Machine-learning estimates, not calculations

4H-SiC, O_Si-F_i complex
functional: surrogate HSE06
remark: shallow levels aren't counted
ε(+1/0) − E_V: 1.76 eV

fluorite CaF2, complex of a Re_Ca substitution and an O atom at an interstitial site
functional: surrogate HSE06
remark: shallow levels aren't counted
ε(-3/-4) referenced to the valence band edge: 9.38 eV

zircon, ZrSiO4, Cl_O-Ta_Zr complex
functional: estimated HSE06
remark: shallow levels aren't counted
transition level above valence band (+1/0): 5.13 eV

wurtzite AlN, Zn_Al-Fe_i complex
functional: ML-predicted HSE06
remark: shallow levels aren't counted
thermodynamic +2/+1 level above the valence band: 0.71 eV